- rhombohedral Sc₄RhFe₂Al (R3̄m, No. 166): ML-r2SCAN imaginary part of the dielectric constant due to interband transitions at 3 eV 13
- tetragonal C₉H₈N₂In (P4₃, No. 78): ML-r2SCAN+rVV10 E_CB2 − E_CB1 0.0 eV
- amorphous Sn84In9Zn3Al4 oxide: ML-r2SCAN+rVV10 (remark: a learned potential made the glass) average number of nearest neighbors per cation 5.8
- monoclinic Cr₂PtO₅ (C2/c, No. 15): ML-r2SCAN Debye sound velocity vD 4.2 km s⁻¹
- orthorhombic Rb₅SiAs₃ (Pnma, No. 62), for T = 300 K: ML-r2SCAN+rVV10 lattice component of thermal conductivity (κl) 0.4 W/m·K
- orthorhombic SnCo₆Te₁₀ (Fdd2, No. 43): ML-r2SCAN+rVV10 elastic stiffness constant C11 108 GPa
- AlGaSb2 (P-4m2): ML-DD-r2SCANH with spin-orbit coupling DD-r2SCANH minimum direct gap minus fundamental gap 0.10 eV
- monoclinic CsKZnCl₄ (P2₁/m, No. 11): ML-HSE06 predicted smallest direct gap 6.1 eV